Surrogate-model predictions

formula & theory & W_sep [J/m^2] \\
\hline
TaSb₂ (001) [C2/m] on a Pt (111) [Fm-3m] substrate & estimated r2SCAN+rVV10 & 4.35 \\
R32 Ni3S2(10-11) on Fm-3m Ag(110) & estimated r2SCAN+rVV10 & 1.42 \\